| Crystal | Symmetry | Method | Mean electron effective mass [electron masses] |
|---|---|---|---|
| orthorhombic Fr8Li7Hf4AgS16 | C222, no. 21 | ML-r²SCAN+rVV10 | 1.1 |